Values estimated by a neural network.

When Ti5Ni3Te15Ru9 [P1] is calculated with ML-DFT (r2SCAN), the shear modulus μ is 40.5 GPa. We ran ML-r2SCAN with HSE06 band edges on magnesium at the aluminum position (MgAl) in Al5As3S3 [Pmm2] (remark: further charges may be stable) and found that its (-/0) CTL above the VBM is 0.70 eV. We ran ML-DFT (r2SCAN) on a film of largely disordered CdPt on amorphous ZrO2 (remark: a learned potential made the glass) and found that its rigid work of separation is 1.38 J/m2. We ran ML-hybrid DFT (HSE06) on Ca3Sb2 [Pnma] and found that its predicted E_gap is 1.23 eV.